chalcopyrite-type CuPN2(101)/tetragonal SrO2(001) by ML-r2SCAN+rVV10 -> shortest interatomic distance across the interface 1.85 Å
zinc rhenium nitride ZnReN2 (space group I4/mmm) by ML-r2SCAN+rVV10 -> highest magnetic moment on any atom 0.47 μB